# Estimates from a network trained on simulations for materials that may not exist (not simulated directly)

[ML-r2SCAN+U+rVV10 shifted to the HSE06 gap] F17NiV3 [P21/m, monoclinic]: direct absorption onset at α = 10 μm⁻¹ = 4.1 eV
[ML-r2SCAN+U+rVV10 shifted to the HSE06 gap] Fe2Mn4O12Zr [C2, monoclinic]: direct absorption onset at α = 10 μm⁻¹ = 2.9 eV